monolayer HfS2 on Zn(0001); ML-r²SCAN+rVV10 with HSE06 band edges (remark: this method failed a lab check); electron barrier 0.27 eV
single-layer SnS2 contacted by 1T-TaSe2; ML-r²SCAN+rVV10 with HSE06 band edges (remark: this method failed a lab check); electron barrier 0.28 eV
monolayer WSSe (S side down) on Ag(100); ML-r²SCAN+rVV10 with HSE06 band edges (remark: this method failed a lab check); electron barrier 0.39 eV
single-layer SnO contacted by Cu(111); ML-r²SCAN+rVV10 with HSE06 band edges (remark: this method failed a lab check); electron barrier 1.47 eV
single-layer InSe contacted by Pd(110); ML-r²SCAN+rVV10 with HSE06 band edges (remark: this method failed a lab check); electron barrier 0.66 eV
monolayer WS2 on Rh(111); ML-r²SCAN+rVV10 with HSE06 band edges (remark: this method failed a lab check); electron barrier 0.94 eV
single-layer GeS contacted by Zn(0001); ML-r²SCAN+rVV10 with HSE06 band edges (remark: this method failed a lab check); electron barrier 0.91 eV
monolayer WSSe (Se side down) on Td-WTe2; ML-r²SCAN+rVV10 with HSE06 band edges (remark: this method failed a lab check); electron barrier 1.26 eV
single-layer MoTe2 contacted by Hf(0001); ML-r²SCAN+rVV10 with HSE06 band edges (remark: this method failed a lab check); electron barrier 0.61 eV
monolayer WSSe (Se side down) on PtTe2; ML-r²SCAN+rVV10 with HSE06 band edges (remark: this method failed a lab check); electron barrier 1.04 eV
single-layer antimonene contacted by Pd(100); ML-r²SCAN+rVV10 with HSE06 band edges (remark: this method failed a lab check); electron barrier 1.02 eV
single-layer GaS contacted by PtTe; ML-r²SCAN+rVV10 with HSE06 band edges (remark: this method failed a lab check); electron barrier 1.18 eV